# Learned estimates of DFT results (not simulated directly)

Compound	Symmetry	Case	Method	Remark	Result
Ba1 Co7 Rh7 Si7 Sr19	C2/m, No. 12	-	ML-r2SCAN	-	bulk modulus B0 33.9 GPa
amorphous Ge10Te61Se29	-	-	ML-r2SCAN+rVV10	a learned potential made the glass	energy of formation 0.04 eV/atom
Ga1 Ge2	P6_3/mmc, No. 194	(21-30)-oriented surface	ML-r2SCAN	-	surface energy σ 0.77 J/m^2
P-3m1 Ni2In3(0001) on Pm-3m ErMg(110)	-	-	ML-r2SCAN+rVV10	this method failed a lab check	interfacial work of separation 2.38 J/m^2